ML estimates (not simulated directly)

Calculations on the (221) surface of Ir2FeSn (Fm-3m) with ML-r²SCAN yield an electron work function of 4.59 eV.
Calculations on amorphous Hf0.6B0.4O1.8 on monolayer WSe2 with ML-r2SCAN with hybrid band edges (remark: a learned potential made the glass; this method failed a lab check) yield a conduction band discontinuity (Hf₀.₆B₀.₄O₁.₈ relative to WSe₂) of 1.66 eV.